Estimates for ideal, clean interfaces

We ran ML-estimated r2SCAN+rVV10 on a Sb(0001) coating on PbF2(110) (remark: this method failed a lab check: a work of adhesion's change between two substrates) and found that its separation work is 0.23 J m-2. We ran ML-estimated r2SCAN+rVV10 on Pm-3m BaMoO3(110) on Fm-3m ZrC(100) and found that its ideal work of separation (W_sep) is 1.52 J m-2. We ran ML-estimated r2SCAN+rVV10 on a LaMg(100)/AlGaAs2(001) [zincblende (100)] stack (remark: this method failed a lab check: work of separation) and found that its ideal work of separation (W_sep) is 2.46 J m-2. We ran ML-estimated r2SCAN+rVV10 on a V(110)/AlF3(11-20) stack (remark: this method failed a lab check: work of separation) and found that its ideal work of separation (W_sep) is 1.02 J m-2. We ran ML-estimated r2SCAN+rVV10 on an YSb(100)/As2S3(010) stack (remark: this method failed a lab check: work of separation) and found that its ideal work of separation (W_sep) is 0.52 J m-2. When Pm-3m NbIr3(110) on Fd-3m TiW(111) [bcc (111)] is calculated with ML-estimated r2SCAN+rVV10, the ideal work of separation (W_sep) is 6.74 J m-2. We ran ML-estimated r2SCAN+rVV10 on a Cd(0001)/YPd3(100) stack and found that its ideal work of separation (W_sep) is 2.66 J m-2. When a Ti6O(0001)/NiSb(0001) stack is calculated with ML-estimated r2SCAN+rVV10, the ideal work of separation (W_sep) is 4.34 J m-2. When a MnPt(101)/SrPd5(0001) stack is calculated with ML-estimated r2SCAN+rVV10, the ideal work of separation (W_sep) is 3.73 J m-2. We ran ML-estimated r2SCAN+rVV10 on a NbGa3(101)/Pd(111) stack and found that its ideal work of separation (W_sep) is 4 J m-2. We ran ML-estimated r2SCAN+rVV10 on a SnO(001)/Ba3SiO5(110) stack and found that its ideal work of separation (W_sep) is 0.53 J m-2. We ran ML-estimated r2SCAN+rVV10 on a Mg2GeO4(111)/InGaO3(0001) stack and found that its ideal work of separation (W_sep) is 2.71 J m-2. We ran ML-estimated r2SCAN+rVV10 on a ZrW2(100)/La4Ti3O12(10-14) stack (remark: this method failed a lab check: work of separation) and found that its ideal work of separation (W_sep) is 2.13 J m-2. We ran ML-estimated r2SCAN+rVV10 on an YH2(111)/cubic GaN(100) stack (remark: this method failed a lab check: work of separation) and found that its ideal work of separation (W_sep) is 3.18 J m-2. When a HoMg(100)/Ta3AlC2(0001) stack is calculated with ML-estimated r2SCAN+rVV10, the ideal work of separation (W_sep) is 3.32 J m-2. When a TaNi3(001)/Mg2V2O7(010) stack is calculated with ML-estimated r2SCAN+rVV10 (remark: this method failed a lab check: work of separation), the ideal work of separation (W_sep) is 1.35 J m-2.